Surrogate-model predictions

We ran estimated HSE06 on F migration by the interstitial mechanism in TiO2 (P42/mnm) (rutile, charge +1) and found that its migration barrier is 1.97 eV.

When Mn diffusing interstitially in monoclinic zirconium(IV) oxide (q = 0) is calculated with surrogate r²SCAN, the migration barrier is 2.56 eV.

When In diffusing interstitially in diamond-cubic elemental silicon (q = -1) is calculated with ML-estimated r²SCAN, the migration barrier is 1.06 eV.

We ran surrogate HSE06 on Si-vacancy-assisted migration of Si-site Sn in 4H-carborundum (q = -1) and found that its migration barrier is 4.06 eV.

We ran surrogate r²SCAN on Br diffusing interstitially in rhombohedral yttrium oxide fluoride (q = -1) and found that its migration barrier is 1.19 eV.

When Se-vacancy-assisted migration of Se-site Te in zinc-blende ZnSe (q = -2) is calculated with ML-HSE06, the migration barrier is 2.81 eV.